Within ML-r2SCAN+rVV10, Ca3Ta6O11 [P-3m1] is found to have an energy of formation of -2.84 eV per atom. the Y3Sn4(001) surface [Cmcm] was studied in ML-DFT-r2SCAN, where its work function equals 3.94 eV.